Estimates from a network trained on simulations for known or invented materials.

Q: What does ML-r2SCAN give for Zr2Pt9In in P4/mmm?
A: The reflectance (650 nm) is 59.6 %.

Task: estimate the ML-r2SCAN result for La2PtAl3 in R-3m.
Answer: unscreened plasma energy of free electrons 4.20 eV

Q: What does ML-r²SCAN+U give for CoGa2TiO6 in R3 (at 300 K)?
A: The four phonon percent of heat carrying phonons scattering is 6.0.

Q: What does ML-r2SCAN give for BaCuBeGe2 in I-4m2?
A: The resistivity times mean free path along best axis is 16.0 ×10⁻¹⁶ Ω m².

Q: What does ML-r2SCAN give for TaMnSi2 in P2_1?
A: The largest spin moment within a sphere is 2.18 μB.

Q: What does ML-r²SCAN+U+rVV10 shifted to the HSE06 gap give for K2InTiBr6 in C2/m?
A: The refractive index at long wavelengths is 1.95.

Q: What does ML-r2SCAN give for Zr2TiMo6O24 in P1?
A: The electron polaron binding is 282 meV.

Q: What does ML-r2SCAN give for Zr4RhGe in I422?
A: The permittivity at 633 nm (ε2) is 18.8.